Estimates, from a fitted model

compound | ML-estimated bulk modulus [GPa]
Cd₂Si: 63
PtSe: 104
Nd₂O₇Re₂: 170
Gd₀.₉Ce₀.₁Pd₃B₀.₃₅: 148
niobium trihydride: 130
CdH₂S₂: 18.7
Ca₃Mn₁.₂₃Ni₀.₇₇O₆: 145
MoO₇Zr₂: 121
PrHO: 96
P4₁32 Cd₂Mo₃N: 194
Ru2As: 219
CaHg₃MoO₁₀Te: 102
B₂O₅Pt: 138
CaCl₁.₈Se₀.₂: 31.1
HO₅VZr: 74
Ga₂H₈Mg: 11.8
InAu2: 103
LaNdO₇TcZr: 149
Nb0.4Mo0.6: 227
Pnma GaLa: 55
Sn₀.₂Ge₀.₈: 70
As₃Cs: 12.2
Fe2Ni2O5: 183
GdO₃Yb: 150